AlGa$_{2}$Sb$_{3}$ (I-4m2) was studied in ML-r2SCAN+rVV10, where its highest Γ-point LO phonon wavenumber equals 336 cm^-1.

ScCoZn11 (C2/m) was studied in ML-r2SCAN meta-GGA, where its interband part of Im ε(ω) at a photon energy of 3 eV equals 20.9.

Within ML-r2SCAN shifted to the HSE06 gap, CaPb2O4 (Imma) is found to have an α$_{dir}$(589 nm) of 0.3 per μm.

Pt3B (P2221) was studied in ML-r2SCAN meta-GGA, where its universal anisotropy equals 1.20.

NiAlF5 (C2/c) was studied in ML-r2SCAN+U, where its density equals 3.83 g/cm3.

Within ML-r2SCAN meta-GGA, RbBMo2O8 (P-1) is found to have a predicted volumetric deformation potential of the energy gap of 0.14 eV.

Within ML-r2SCAN+U+rVV10 shifted to the HSE06 gap, MnPb2I6 (P-31m) is found to have a n$_{⊥c}$ (λ = 589 nm) of 2.55.

Within ML-r2SCAN meta-GGA, SnPd$_{2}$Pa$_{2}$ (P4/mbm) is found to have an elastic modulus c$_{11}$ of 168 GPa.

BiNbO$_{4}$ (P2$_{1}$/c) was studied in ML-HSE06 hybrid DFT, where its density equals 7.43 g/cm3.

Within ML-r2SCAN meta-GGA, Ge8RuPd2 (Immm) is found to have a ρ·λ of 20.4 ×10⁻¹⁶ Ω m².

Within ML-r2SCAN meta-GGA, Cr3Ni3Ge8W4 (I4mm) is found to have a magnetic moment per atom of 0.001 μB/atom.

Within ML-HSE06 hybrid DFT, CaSr$_{2}$BaI$_{4}$Cl$_{4}$ (Ibam) is found to have a predicted smallest direct gap of 4.85 eV.